Q: What does ML-r2SCAN+rVV10 give for amorphous W74H11N8B7 at 2.258 g/cm³ (remark: a learned potential made the glass)?
A: The formation energy is 0.4 eV/atom.

Q: What does ML-DD-RSH-CAM give for a H interstitial (H_i) in tetragonal Mg2TiO4 (remark: further charges may be stable)?
A: The transition level above valence band (0/-1) is 6.1 eV.

Task: estimate the ML-r2SCAN+rVV10 result for PaTaAgPS10 (C2/c).
Answer: mean electron mass 6 electron masses

Task: estimate the ML-r2SCAN result for a dilute Sc solute in Ru (P63/mmc).
Answer: heat of solution from its element -0.1 eV

Task: estimate the ML-r2SCAN+rVV10 with HSE06 band edges result for a ruthenium(0001) coating on tantalum(V) nitride (110) (pseudobrookite type).
Answer: electron barrier 0.6 eV

Q: What does ML-r2SCAN give for Sc4Ge2N (I4/mmm)?
A: The bulk modulus is 103 GPa.

Task: estimate the ML-r2SCAN+rVV10 result for the ZrPd2 bilayer (remark: this method failed a lab check).
Answer: work of separation 0.41 J/m²

Task: estimate the ML-r2SCAN with HSE06 band edges result for AlGaN2(10-10) covered by lanthanum hexaboride (remark: this method failed a lab check).
Answer: electron barrier 1.6 eV

Q: What does ML-r2SCAN+rVV10 give for a neutral vacancy on the Se sublattice (V_Se) in NaEr3Se4 (Pm-3m) (at the Se-rich extreme)?
A: The defect formation energy is 4.7 eV.

Task: estimate the ML-r2SCAN with HSE06 band edges result for Yb3Ge5 on 6H-SiC(000-1) (remark: this method failed a lab check).
Answer: electron barrier 2.3 eV

Task: estimate the ML-HSE06 result for the (112) surface of As3AlO6 (P-1) (from the bulk band edges).
Answer: ionization potential 6.9 eV

Task: estimate the ML-r2SCAN result for Ca3ScSb3 (Pnma).
Answer: electronic permittivity by r2SCAN 10

Task: estimate the ML-r2SCAN with hybrid band edges result for the interface between a-SiO1.71N0.19 and indium phosphide (remark: a learned potential made the glass; this method failed a lab check).
Answer: electron barrier 4.3 eV

Task: estimate the ML-r2SCAN result for Mg and Mn on each other's sites in PuMg5Mn2Rh3 (I4mm) (charge: 0).
Answer: energy to exchange two nearby atoms 0.1 eV

Q: What does ML-r2SCAN+rVV10 on a learned potential's paths give for Mg vacancy diffusion in MgScN (R-3m) (path: the easiest)?
A: The migration barrier is 0.8 eV.

Task: estimate the ML-r2SCAN+rVV10 with HSE06 band edges result for tetragonal Hf5Te4(110) on scheelite calcium tungstate (001) (remark: this method failed a lab check).
Answer: electron barrier 0.6 eV